Estimated by a model fitted to DFT

When a complex of sulfur replacing oxygen and a hafnium antisite on the silicon site in tetragonal hafnium orthosilicate in I41/amd is calculated with ML-estimated HSE06 (remark: shallow levels aren't counted), the (2-/-) defect level above the top of the valence band is 6.35 eV.

We ran estimated HSE06 on a complex of the cobalt interstitial and an oxygen vacancy in orthorhombic hafnia in Pca21 and found that its binding energy Eb ((V(O)–Co(i))^2- from V(O)^- + Co(i)^-, energy released on pairing) is 1.27 eV.